Estimates, from a fitted model

# ML-estimated Debye temperature [K]; ML-estimated bulk modulus B [GPa]; ML-estimated thermal conductivity k [W m⁻¹ K⁻¹]; ML-estimated atomic volume [Å³/atom]; ML-estimated enthalpy of formation [eV/atom]
cubic AsAu₂ (Fd3̄m, #227) 160, 112, 22, 18.62, 0.06
Cu₀.₀₅Zr₀.₉₇Ge₀.₀₃Te₃ 180, 40.1, 6.3, 29.0, -0.8
Ni₂GeW₃ 350, 277, 12, 13.56, -0.11
HfTlPd 220, 132, 7.9, 19.29, -0.49
tetragonal Na₀.₇₈₈Li₀.₁₉₇FeAs (P4/nmm, #129) 280, 53, 4.6, 17.83, -0.41
hexagonal TaGdTe₂ (P6̄m2, #187) 210, 68, 4.0, 25.6, -1.0
Ni₂C₃ 590, 218, 27, 8.79, 0.21
SrCu1.9Na0.1Sb2 230, 60, 21, 22.7, -0.51
SrCu₂As₁.₅Sb₀.₅ 230, 64, 13, 19.88, -0.57
ZrSb₀.₂₃₇As₁.₃₄₃Se₀.₃₉ 340, 109, 3.9, 20.1, -1.1
Nb₄.₇₇Pt₀.₀₄Te₃.₉₆ 250, 82, 4.2, 21.8, -0.46
GdNiGe₅ 310, 93, 17, 18.25, -0.43
DyFe₃B₂ 470, 173, 14, 11.57, -0.39
Mn₃Si₂Pd₆ 280, 146, 18, 14.48, -0.56
Mn₀.₂Fe₀.₈Bi₂S₄ 210, 41.1, 1.0, 23.2, -0.43
Co₀.₉₅V₀.₀₅S₂ 450, 95, 7.8, 14.49, -0.55
K₂Fe₃Bi₃ 150, 29.3, 2.2, 27.1, -0.04
tetragonal TmCr₄Si₈ (I4/mmm, #139) 650, 155, 7.0, 13.44, -0.36
BaBi₂Pt 160, 60, 9, 29.6, -0.74
monoclinic TeInSe₄ (P2/m, #10) 180, 30.9, 1.0, 27.1, -0.26
Sr₂Mn₂P₂CuO₂ 310, 75, 2.5, 16.20, -1.6
PtSb₁.₇Sn₀.₃ 260, 131, 3.2, 22.8, -0.50
magnesium germanium arsenide (MgGeAs₂) 300, 63, 8, 24.3, -0.34
PrAl2Pt3 310, 153, 28, 17.75, -1.1
Li₂BCu₃ 320, 79, 43, 12.12, -0.05
OIrSi 450, 236, 15, 12.52, -1.4
Ti₂AlIn 420, 101, 29, 17.67, -0.31
Mg2Zn 350, 45.8, 62, 19.33, -0.09
LuGeCe 220, 60, 2.8, 26.4, -0.78
TmNiP 340, 125, 14, 16.25, -1.3
Co₂CrAg 350, 142, 25, 13.08, 0.18
ZrFeF₆ 280, 10.9, 1.8, 15.89, -3.4